Estimated by a model fitted to DFT

Formula, Symmetry, Case, Functional, Remark, Result
diamond (carbon), -, complex of a substitutional Al atom and vanadium in an interstitial position, ML-HSE06 hybrid DFT, -, complex binding energy (positive means attraction) for neutral pair from neutral constituents 4.9 eV
GaP (gallium monophosphide), -, complex of a substitutional C impurity at the P site and a substitutional C impurity at the P site, ML-HSE06 hybrid DFT, shallow levels aren't counted, (2-/1+) thermodynamic transition level above the valence band edge 0.45 eV
HfSiO₄ (hafnium(IV) silicate), I4₁/amd, complex of a substitutional Cl impurity at the O site and a Si antisite on the Hf site, ML-HSE06 hybrid DFT, shallow levels aren't counted, (1-/0) thermodynamic transition level below the conduction band edge 2.28 eV
tetragonal tin(II) oxide, -, "diffusion of interstitial W, q = +2", estimated HSE06 hybrid DFT, -, migration barrier 1.19 eV
Si (elemental silicon), -, complex of a substitutional P atom and Mn in an interstitial position, ML-predicted HSE06 hybrid DFT, shallow levels aren't counted, (0/1+) thermodynamic transition level above the valence band edge 0.87 eV
CaF₂ (calcium difluoride), Fm3̄m, complex of a substitutional Te impurity at the F site and a substitutional Y impurity at the Ca site, ML-estimated HSE06 hybrid DFT, shallow levels aren't counted, (0/1+) thermodynamic transition level above the valence band edge 3.73 eV
InGaZnO4, P2/m, "Ca on Zn's site next to a vacancy of O, an ordered alloy", surrogate HSE06 hybrid DFT, -, complex binding energy (positive means attraction) for (Ca_Zn-V_O)²⁺ formed from Ca_Zn⁰ + V_O²⁺ 0.01 eV
theta-aluminum(III) oxide, -, complex of a substitutional As impurity at the O site and a substitutional P impurity at the O site, ML-HSE06 hybrid DFT, -, complex binding energy (positive means attraction) for neutral pair from neutral constituents 2.04 eV
tetragonal zirconium(IV) oxide, -, "migration of the Ge_Zr–V_Zr pair, q = -4", ML-r2SCAN meta-GGA, -, migration barrier 2.89 eV
2H-tungsten(IV) selenide, -, complex of a substitutional Ta impurity at the W site and a substitutional Ta impurity at the W site, ML-estimated HSE06 hybrid DFT, -, complex binding energy (positive means attraction) for (Ta_W-Ta_W)²⁻ formed from Ta_W¹⁻ + Ta_W¹⁻ -0.56 eV
β-gallium sesquioxide, -, "migration of the Cu_Ga–V_Ga pair, q = -4", ML-predicted HSE06 hybrid DFT, -, migration barrier 2.12 eV
sinoite (disilicon dinitride oxide), -, complex of a Si antisite on the N site and Li in an interstitial position, ML-predicted HSE06 hybrid DFT, -, complex binding energy (positive means attraction) for neutral pair from neutral constituents 4.25 eV